# Output of a DFT surrogate (not first-principles results)

When TlLiBr2 in P4/nmm is calculated with ML-r2SCAN and r2SCAN+rVV10, the electronic permittivity is 4.00.
We ran ML-RPBE on the (10$\bar{1}$0) face of Ti$_{6}$Sn$_{2}$C$_{5}$ (titanium tin carbide) in No. 164 and found that its adsorption energy of O by RPBE is -1.21 eV.
We ran ML-DFT-r2SCAN on NaLi3Be2Cl8 in Pmma and found that its static dielectric constant is 7.7.
When Cr$_{3}$GeSbAs$_{2}$ in No. 31 is calculated with ML-r2SCAN+rVV10, the bulk modulus is 84 GPa.
We ran ML-r2SCAN+U and HSE06 on Y$_{2}$FeCoO$_{6}$ (yttrium iron cobalt oxide) in No. 173 and found that its electronic permittivity is 5.03.
When Sc$_{2}$Ti$_{2}$Ga$_{3}$Fe$_{2}$Bi$_{2}$Rh in No. 8 is calculated with ML-DFT-r2SCAN, the formation energy is -0.43 eV per atom.
When the hydrogen interstitial in Ge$_{4}$TeS$_{3}$ in No. 2 is calculated with an ML model of the study of a defect (r2SCAN+rVV10, against HSE06's band edges) (remark: further charges may be stable), the defect's formation energy in mid-gap, under the growth that favours it is 1.44 eV.
We ran an ML model of the study of a defect (r2SCAN+rVV10, against HSE06's band edges) on the beryllium interstitial in LiMg$_{2}$AgAs$_{2}$ (lithium magnesium silver arsenide) in No. 122 (remark: further charges may be stable) and found that its defect's formation energy in mid-gap, under the growth that favours it is 2.71 eV.
We ran ML-r2SCAN+rVV10 with HSE06 band edges on Pb(111) on Li3PO4(110) (lithiophosphate structure) and found that its electron barrier is 4.71 eV.
When a neutral vacant manganese site in Mn$_{8}$C$_{5}$ (manganese carbide) in No. 166 (Mn-rich) is calculated with ML-DFT-r2SCAN, the formation energy is 1.83 eV.
We ran ML-HSE06 + SOC on In0.1875Al0.6875Ga0.125As0.5Sb0.5/In0.3125Ga0.6875As on InP(110) (remark: this method failed a lab check) and found that its hole barrier from the first layer into the second is 0.12 eV.
When the interface of SrZr$_{x}$Sn$_{1-x}$O$_{3}$ (x = 0.25) with PbHfO$_{3}$, pseudomorphic on K$_{0.5}$Na$_{0.5}$NbO$_{3}$(001) is calculated with an ML model of a dielectric-dependent hybrid + SOC (remark: this method failed a lab check), the hole barrier from the first layer into the second is -1.40 eV.